| Crystal | Space group | Method | Effective hole mass [mₑ] |
|---|---|---|---|
| monoclinic C₈H₁₃NRh₂ | #4 | ML-r2SCAN+rVV10 | 6.7 |